Output of a DFT surrogate for materials that may not exist (not calculations)

ML-HSE gives MgAu2F8 (C2/m) an estimated E_gap of 3.92 eV.
ML-r2SCAN+rVV10 gives P-3m1 Ag2F(01-11) on R-3m MoB2(01-12) (remark: this method failed a lab check) a separation work of 2.45 J/m².